Estimates, from a fitted model

# ML-estimated Young's modulus E [GPa]; ML-estimated enthalpy of formation from the elements [eV atom⁻¹]; ML-estimated volume per atom [Å³]
HfTiWNbPtC$_{5}$: 360, -0.53, 11.22
Ti$_{0.54}$Ta$_{0.38}$W$_{0.008}$V$_{0.072}$C: 503, -0.9, 10.58
Fe2CuB2: 264, -0.19, 9.01
N$_{4}$SnZn$_{5}$: 162, -0.09, 12.49
SrV$_{2}$PdS$_{7}$: 39.7, -1.0, 21.3
CrIn$_{3}$: 77, 0.01, 21.2
Ti$_{0.6}$Zr$_{0.4}$B$_{2}$: 551, -1.1, 9.21
Pt0.83Co0.17 (Fm-3m): 224, -0.04, 14.47
Mn$_{2}$GaB$_{2}$: 226, -0.35, 9.61
Mn$_{0.5}$V$_{0.5}$Ga$_{4}$: 148, -0.16, 17.24
SrBi: 45.7, -0.9, 37.5
Ti0.8Zr0.2B2 (P6/mmm): 557, -1.1, 8.90
Ba$_{3}$Tm$_{2}$Al$_{6}$ZnGe$_{8}$: 93, -0.55, 22.9
NiWMnPrTaC5: 282, -0.29, 11.66
Dy$_{6}$Ga$_{5}$ (C2/c, no. 15): 98, -0.67, 24.1
Ta0.17Fe0.83: 243, -0.08, 12.67
Ti$_{2}$N$_{2}$O: 241, -2.1, 11.14
Na$_{6}$Zr$_{3}$Co$_{2}$O$_{11}$: 144, -2.6, 11.91
Ti$_{0.83}$Hf$_{0.17}$N (Fm$\bar{3}$m, no. 225): 449, -1.8, 9.99
CrNbS4: 78, -1.0, 18.32
Yb$_{0.98}$Ce$_{0.02}$: 23.6, -0.03, 41.2
LiNdF$_{4}$ (I4$_{1}$/a, no. 88): 88, -4.0, 12.66
HfAs2O7: 113, -2.2, 14.56
Ti$_{0.15}$Nb$_{0.85}$C$_{0.87}$: 443, -0.74, 11.54